{"compound": "Ta5Sb4(231)", "space_group": "I4/m", "method": "ML-DFT-r2SCAN", "DFT-r2SCAN adsorption energy of atomic oxygen [eV]": -1.50}
{"compound": "film of Zr3GeO8(101) (I-42m) on SiB3(010) (Imma)", "method": "ML-r2SCAN+rVV10", "remark": "this method failed a lab check", "work of separation [J m⁻²]": 2.21}
{"compound": "AgMn2Te4", "space_group": "Fd-3m", "system": "Ag–Mn exchange defect, charge: 0", "method": "ML-DFT-r2SCAN", "energy required to interchange two atoms on nearby lattice sites [eV]": 0.63}
{"compound": "Ra(BF4)2(100)", "space_group": "C2/m", "system": "from the bulk band edges", "method": "ML-DFT-r2SCAN", "VBM depth below vacuum [eV]": 10.16}
{"compound": "MgH6N5O2F8", "space_group": "P1", "method": "ML-DFT-HSE06", "predicted bandgap [eV]": 3.18}
{"compound": "Bi2OSe2", "space_group": "P4/nmm", "system": "point defect Va_{Se}^{×}, Se-rich", "method": "ML-DFT-r2SCAN", "defect formation energy [eV]": 1.82}
{"compound": "a-HfO2 covered by In3Ru", "method": "ML-DFT-r2SCAN", "remark": "a learned potential made the glass", "rigid work of separation [J m⁻²]": 0.48}
{"compound": "Al(111) (Fm-3m)/ZrO2(11-1) (P21/c)", "method": "ML-r2SCAN+rVV10 with HSE06 band edges", "remark": "this method failed a lab check", "electron injection barrier [eV]": 0.96}
{"compound": "IrTa3W2CN3", "space_group": "Pmm2", "method": "ML-DFT-HSE06", "predicted bandgap [eV]": 0.00}
{"compound": "ScNbCo2", "space_group": "P4/mmm", "system": "point defect Va_{Nb}^{×}, Nb-rich", "method": "ML-DFT-r2SCAN", "defect formation energy [eV]": 2.39}
{"compound": "a-Ti0.56Si0.28In0.16O1.92", "method": "ML-r2SCAN+rVV10", "remark": "a learned potential made the glass", "energy of formation [eV atom⁻¹]": -2.99}
{"compound": "Ti3Pd", "space_group": "P63/mmc", "system": "Ti vacancy hopping, path: the easiest", "method": "ML-r2SCAN on a learned potential's paths", "diffusion energy barrier [eV]": 0.58}